Calculated results with some random noise added

| formula | space group | case | method | remark | result |
|---|---|---|---|---|---|
| HfO2 | Pca21 | N on O's site next to Ta on Hf's site | approximate hybrid DFT (HSE06) | some electrons of N_O–Ta_Hf(-5) may be the host's own; N_O–Ta_Hf(-5) may not be converged; some electrons of N_O–Ta_Hf(-6) may be the host's own; N_O–Ta_Hf(-6) may not be converged | (5-/6-) charge transition level below the CBM 0.34 eV |
| 2H-MoS<sub>2</sub> | - | O–C complex (O<sub>S</sub>–C<sub>S</sub>) | approximate hybrid DFT (HSE06) | C_S–O_S(-1) has its parts in two layers; at or just beyond a band edge in HSE06 | (-/2-) charge transition level below the CBM -0.47 eV |
| zircon (ZrSiO<sub>4</sub>) | - | P–N complex (P<sub>Si</sub>–N<sub>O</sub>) | approximate hybrid DFT (HSE06) | - | (0/2-) charge transition level below the CBM 0.32 eV |
| zinc-blende Si<sub>0.5</sub>Ge<sub>0.5</sub> | - | vacancy–vacancy complex (V<sub>Si</sub>–V<sub>Si</sub>), alloy in an ordered configuration | approximate hybrid DFT (HSE06) | v_Si–v_Si(+1) can rearrange into a lower defect; v_Si–v_Si(0) can rearrange into a lower defect; v_Si–v_Si can rearrange into a lower defect | donor ionization energy (+/0) 1.43 eV |
| quartz (SiO<sub>2</sub>) | P3<sub>2</sub>21 | Ga–Al complex (Ga<sub>Si</sub>–Al<sub>Si</sub>) | approximate hybrid DFT (HSE06) | - | (-/2-) charge transition level below the CBM 4.54 eV |